Estimates, from a fitted model

Columns: ML-estimated enthalpy of formation from the elements [eV/atom]; ML-estimated coefficient of thermal conductivity [W/(m K)]; ML-estimated Debye temperature θ_D [K]; ML-estimated mean atomic volume [Å³ per atom]; ML-estimated bulk modulus B [GPa]
Ag$_{7}$SbO$_{6}$ is -0.53 0.99 204 14.62 80
HgBrO$_{3}$ is -0.23 0.92 178 16.56 30
Sb3Pt5 is -0.40 12.4 193 18.45 160
Gd$_{2}$VS$_{8}$Sb is -1.26 1.07 249 22.4 52
InIO is -1.29 2.81 177 24.8 33
RbSbBr4 is -1.12 0.380 120 36.3 11
Ga$_{6}$Nd is -0.37 20.4 298 19.75 71
TlFe3 is 0.21 10.4 247 14.53 100
In$_{2}$La is -0.58 8.8 218 28.3 56
Zr3Ni8 is -0.47 15.3 388 13.38 170
Mo$_{0.9}$W$_{0.1}$C$_{1.007}$ is -0.23 77 763 10.33 360
Pd$_{2}$Ga$_{9}$ is -0.29 33.4 301 17.22 90
TbPH2SeO8 is -2.04 1.73 375 11.99 63
AuCsCl$_{4}$ is -1.09 0.69 111 31.0 12
Ca$_{2}$NI is -1.41 2.74 309 22.8 58
HfPdGa$_{0.9}$Sb$_{0.1}$ is -0.77 6.4 273 17.18 150